compound; functional; remark; threshold-voltage change (ΔV_TH) [V]
a-SiO2/a-HfO2 heterostructure with a ternary oxide interlayer of 75 cation% Th and 25 cation% Ac; ML-r2SCAN; "a learned potential made the glass; this method failed a lab check; the HfO2 is largely crystalline"; -0.461
a-SiO2/a-HfO2 heterostructure with a ternary oxide interlayer of 50 cation% Ra and 50 cation% Zr; ML-r2SCAN; "a learned potential made the glass; this method failed a lab check; the HfO2 is largely crystalline"; -0.739
a-SiO2/a-HfO2 heterostructure with a ternary oxide interlayer of 75 cation% Ca and 25 cation% In; ML-r2SCAN; "a learned potential made the glass; this method failed a lab check; the HfO2 is largely crystalline"; -0.733
a-SiO2/a-HfO2 interface with SrO_x interlayer; ML-r2SCAN; "a learned potential made the glass; this method failed a lab check; the HfO2 is largely crystalline"; -1.148
a-SiO2/a-HfO2 heterostructure with a ternary oxide interlayer of 75 cation% Ba and 25 cation% Zr; ML-r2SCAN; "a learned potential made the glass; this method failed a lab check; the HfO2 is largely crystalline"; -1.134
a-SiO2/a-HfO2 heterostructure with a ternary oxide interlayer of 50 cation% Nb and 50 cation% Sc; ML-r2SCAN; "a learned potential made the glass; this method failed a lab check; the HfO2 is largely crystalline"; -0.110
amorphous SiO2/HfO2 with an oxide layer of 75% Zr and 25% Ra; ML-r2SCAN; "a learned potential made the glass; this method failed a lab check; the HfO2 is largely crystalline"; -0.493
amorphous SiO2/HfO2 with an oxide layer of 75% Sc and 25% Sn; ML-r2SCAN; "a learned potential made the glass; this method failed a lab check; the HfO2 is largely crystalline"; -0.148